compound & symmetry & case & method & remark & result \\
\hline
BeAlCrSe$_{4}$ & Imma & Ag$_{i}$ center, in the growth that favours it most & ML-r2SCAN+rVV10 with HSE06 band edges & further charges may be stable & ΔH$_{f}$ (E$_{F}$ = E$_{VBM}$ + E$_{g}$/2) 1.78 eV \\
junction between In$_{0.8125}$Al$_{0.125}$Ga$_{0.0625}$As and In$_{0.3125}$Al$_{0.6875}$As$_{0.3125}$Sb$_{0.6875}$, coherently strained to (001)-oriented In$_{0.5}$Ga$_{0.5}$As & - & - & ML-HSE06+SOC & this method failed a lab check & valence band offset of In$_{0.8125}$Al$_{0.125}$Ga$_{0.0625}$As with respect to In$_{0.3125}$Al$_{0.6875}$As$_{0.3125}$Sb$_{0.6875}$ -0.44 eV \\